Within ML-r2SCAN+rVV10, ordered Ga0.5Al1.5Te3 (P21, monoclinic) is found to have an estimated minimum direct band gap with spin-orbit coupling of 1.40 eV. ZnSnRb2F6 (Fm-3m, cubic) was studied in ML-HSE, where its estimated minimum direct band gap with spin-orbit coupling equals 5.13 eV. rubidium chlorate (R3c, rhombohedral) was studied in ML-GW (G₀W₀@r2SCAN), where its estimated minimum direct band gap with spin-orbit coupling equals 8.72 eV. Within ML-HSE, LiPtIO6 (P-31c) is found to have an estimated minimum direct band gap with spin-orbit coupling of 3.91 eV. Hg3B3As3O14 (P21, monoclinic) was studied in ML-HSE, where its estimated minimum direct band gap with spin-orbit coupling equals 3.81 eV. Within ML-HSE, Zn8SnTe6 (Pmn21) is found to have an estimated minimum direct band gap with spin-orbit coupling of 1.42 eV. AgAs4F13 (I4/m, tetragonal) was studied in ML-r2SCAN+rVV10, where its estimated minimum direct band gap with spin-orbit coupling equals 4.68 eV. BeHgSe2 (I-42d, tetragonal) was studied in ML-GW (G₀W₀@r2SCAN), where its estimated minimum direct band gap with spin-orbit coupling equals 1.92 eV.